README: all listed values are machine-learned estimates of what the stated method would give and should not be cited as calculations or measurements. Some random noise has been added.

[ML-HSE] The binding energy (positive if they attract) (between neutral defects) for Zr on Ge's site next to interstitial B in zinc-blende SiGe (F-43m, an ordered alloy) is 1.6 eV.
As for interstitial W next to interstitial Zr in wurtzite BeO (P63mc), the binding energy (positive if they attract) (between neutral defects) with ML-HSE comes out at about 0.32 eV.
For the Ni(111)-on-Pt-terminated delafossite-structured PtCoO2(0001) interface carrying Ti impurities at 8.3e14 cm⁻² (remark: this method has passed no lab check, and failed one on pairs that react), the work of separation after relaxation expected from ML-r2SCAN+rVV10 is 4.0 J/m².
The ML-r2SCAN+rVV10 result for the separation energy per unit area (after relaxation, impurity kept on the side that minimizes the energy) of In(101) bonded to rock salt-structured ZrC(110) with an amount of S equivalent to 1.30 ML in between (remark: this method has passed no lab check, and failed one on pairs that react) is 1.5 J/m².
